Calculated results with some random noise added

When Li on Ga's site next to Li on Ga's site in wurtzite GaN (P63mc) is calculated with approximate HSE06, the binding energy (positive if they attract) (Li_Ga(-2) + Li_Ga(-1) → Li_Ga–Li_Ga(-3)) is -0.32 eV.
When a Nb substitutional on Hf adjacent to an Y substitutional on Hf (Nb$_{\mathrm{Hf}}$–Y$_{\mathrm{Hf}}$) in monoclinic HfO$_2$ is calculated with approximate HSE06, the binding energy (positive if they attract) (Nb_Hf(+1) + Y_Hf(0) → Nb_Hf–Y_Hf(+1)) is 0.29 eV.
When Al on Zr's site next to La on Hf's site in HfZrO4 (Pc) (an ordered alloy) is calculated with approximate HSE06 (remark: the host may rearrange around Al_Zr–La_Hf(0)), the binding energy (positive if they attract) (between neutral defects) is 1.63 eV.